Crystal  Space group  Theory  Result
ErMoMg3  P21/m  ML-r²SCAN  highest plasma frequency 3.3 eV
NbHfYO6  P-1, #2  ML-r2SCAN shifted to the HSE06 gap  refractive index at 589 nm (along c) 2.1
AuPt2O6  P42/mnm, #136  ML-r²SCAN  highest plasma frequency 2.1 eV
AlSeO3F  P21/c, #14  ML-r2SCAN+U  highest longitudinal phonon frequency at gamma 927 cm-1